Estimates, from a fitted model

Columns: ML-estimated elastic constant c33 [GPa]; ML-estimated θ_D [K]
GdPd2Se2C (I4/mmm) = 155 210
CeOs2Si2 = 217 300
mercury monohydride (HgH) = 33.9 110
Mg0.0247Be0.0043Ti0.029Al0.942N (P63mc) = 345 910
Fe5GeSi2 = 319 450
HfC2 = 449 510
Ag4P8Tm = 139 300
FeGd6Nb3O18 = 244 420